# Surrogate-model predictions for known or invented materials (not calculations)

With ML-r²SCAN, we obtain for LaSiB2Rh (P63mc) a product of electrical resistivity ρ and carrier mean free path λ of 21.2 ×10⁻¹⁶ Ω m².
Calculations on CsHgBr3 (Pm-3m) with ML-r2SCAN+rVV10 yield a product of electrical resistivity ρ and carrier mean free path λ of 155 ×10⁻¹⁶ Ω m².
With ML-r²SCAN, we obtain for Rh2Sb3S8 (C2/m) a product of electrical resistivity ρ and carrier mean free path λ of 59.4 ×10⁻¹⁶ Ω m².
With ML-r²SCAN, we obtain for Hf6CoSb2 (P-62m) a product of electrical resistivity ρ and carrier mean free path λ of 19.0 ×10⁻¹⁶ Ω m².
Calculations on Ca2Al2In2RhAu (R-3) with ML-r²SCAN yield a product of electrical resistivity ρ and carrier mean free path λ of 18.3 ×10⁻¹⁶ Ω m².
With ML-r²SCAN, we obtain for Sc2AsN (P4/nmm) a product of electrical resistivity ρ and carrier mean free path λ of 128 ×10⁻¹⁶ Ω m².
With ML-r²SCAN, we obtain for Sr2HfRh3 (P-3m1) a product of electrical resistivity ρ and carrier mean free path λ of 18.0 ×10⁻¹⁶ Ω m².
With ML-r²SCAN, we obtain for NiGaGe (P4/nmm) a product of electrical resistivity ρ and carrier mean free path λ of 9.7 ×10⁻¹⁶ Ω m².
With ML-r²SCAN, we obtain for DyAg7Al5 (Imm2) a product of electrical resistivity ρ and carrier mean free path λ of 20.4 ×10⁻¹⁶ Ω m².
With ML-r²SCAN, we obtain for Au6Zn2La (C2/m) a product of electrical resistivity ρ and carrier mean free path λ of 15.0 ×10⁻¹⁶ Ω m².
Calculations on CuHf2Te4 (P321) with ML-r²SCAN yield a product of electrical resistivity ρ and carrier mean free path λ of 35.1 ×10⁻¹⁶ Ω m².
With ML-r²SCAN, we obtain for Mg6Au2Zn (Immm) a product of electrical resistivity ρ and carrier mean free path λ of 15.2 ×10⁻¹⁶ Ω m².